trigonal CaSe3Y2 (P-3m1) by ML-r²SCAN -> shear modulus of elasticity 38.6 GPa